Estimates, from a fitted model

Columns: ML-estimated elastic constant C13 [GPa]; ML-estimated formation energy [eV/atom]; ML-estimated modulus of rigidity [GPa]
Nb0.25Sb0.75O2: 26.6, -1.90, 49.0
rhombohedral aluminum dysprosium rhodium germanide Al4DyRhGe2 (space group R-3m, No. 166): 57, -0.66, 57
intermetallic MnCd: 63, -0.01, 29.6
chromium rhodium fluoride Cr0.95Rh0.05F3: 36.3, -2.91, 41.6
indium gallium nitride In0.8Ga0.2N: 104, -0.20, 65
Cr5Ge3: 33.2, -0.12, 69
EuSi3Pd (space group I4mm): 70, -0.64, 50
magnesium fluoride Mg2F: 36.7, -1.70, 30.9
zirconium cobalt oxide Zr0.965Co0.035O2: 87, -3.73, 91
intermetallic SnZn3: 47.1, 0.00, 19.6
intermetallic Mn3.34Sn0.66: 33.3, -0.04, 53
intermetallic Yb21HoAu9: 32.9, -0.60, 15.1
hexagonal intermetallic CeMg2 (space group P63/mmc, No. 194): 20.2, -0.12, 19.2
RbNaCrO4: 19.8, -2.04, 14.9
intermetallic CrRh2: 159, -0.09, 129
Ca2RuS0.04O3.96: 98, -2.45, 43.7
EuTeS4: 18.1, -0.89, 16.3
AgHf2: 98, -0.10, 51
intermetallic Li3Cu: 21.9, 0.00, 9.6
lithium yttrium hydride LiYH4: 19.5, -0.58, 44.9
F2: 2.73, -0.22, 3.52
CaIF (space group P4/nmm): 14.3, -3.03, 15.1
lutetium terbium vanadium sulfide Lu0.26Tb0.74VS4: 37.0, -1.42, 23.5
TiB0.591O1.379: 120, -2.63, 106
lanthanum barium cadmium oxide La1.87Ba0.13CdO4: 75, -3.01, 47.0